Q: What does ML-r2SCAN give for Ni5Al2Bi [Immm, No. 71]?
A: The optical reflectivity R at 550 nm is 55 %.

Q: What does ML-r2SCAN give for Ba2TiO5 [I4mm]?
A: The maximum e_33 over all directions is 1.1 C/m².

Task: estimate the ML-PBEsol result for Ru2Ir [Pnma].
Answer: energy advantage of parallel spin alignment over the best alternative arrangement 3 meV per magnetic atom

Task: estimate the ML-r2SCAN+rVV10 result for LiInBr4 [P-42c, No. 112] (absolute temperature 300 K).
Answer: C_V 1.2 MJ/(m³ K)

Q: What does ML-r2SCAN give for Y2(SeO3)3 [P21/c] (at 300 K)?
A: The median group velocity v_g of the heat carriers is 2.3 km/s.

Task: estimate the ML-r2SCAN result for HfSc2Ti2ZnPt18 [P4/mmm, No. 123].
Answer: formation energy per atom including spin-orbit coupling -0.9 eV/atom

Q: What does ML-r2SCAN give for Y3Sc9Ag10Ir2 [Cmmm, No. 65]?
A: The Im ε_inter at ħω = 5 eV is 6.8.

Q: What does ML-r2SCAN give for VNi4Pd9Pt [P2_1/m, No. 11]?
A: The mean atomic volume is 14 A^3/atom.